Surrogate-model predictions

We ran ML-predicted r²SCAN+rVV10 on Ibam Na3AgO2(001) on Fm-3m LiBr(100) and found that its work of separation is 0.38 J/m2.

We ran ML-predicted r²SCAN+rVV10 on Ir (111) on top of VFeSb (110) (remark: this method failed a lab check: work of separation) and found that its work of separation is 4.52 J/m2.

We ran ML-predicted r²SCAN+rVV10 on Pt<sub>5</sub>Se<sub>4</sub> (001) on top of Pd<sub>2</sub>B (010) and found that its work of separation is 1.85 J/m2.

When F-43m GaAs(110) on R-3m La2GeI2(0001) is calculated with ML-predicted r²SCAN+rVV10, the work of separation is 0.19 J/m2.

When NbRu (101) on top of Pd<sub>3</sub>Sn (110) is calculated with ML-predicted r²SCAN+rVV10, the work of separation is 3.81 J/m2.

When P213 CoSi(110) on Pnnm PtO2(100) is calculated with ML-predicted r²SCAN+rVV10 (remark: this method failed a lab check: work of separation), the work of separation is 3.9 J/m2.

When Ti<sub>5</sub>Te<sub>4</sub> (100) on top of In (101) is calculated with ML-predicted r²SCAN+rVV10, the work of separation is 0.51 J/m2.

We ran ML-predicted r²SCAN+rVV10 on Al (001) in contact with rock salt-type NaF (001) (remark: this method failed a lab check: a work of adhesion's change between two substrates) and found that its work of separation is 0.28 J/m2.